Estimates for ideal, clean interfaces

surrogate r2SCAN+rVV10 gives R3̄c Ga₂O₃ (011̄2) covered by Fd3̄m Bi₂Ru₂O₇ (100) (remark: this method failed a lab check: work of separation) a W_sep of 1.53 J/m^2.
surrogate r2SCAN+rVV10 predicts that R-3m RbNdS2(10-11) on I4/mmm BaO2(001) has a W_sep of 0.34 J/m^2.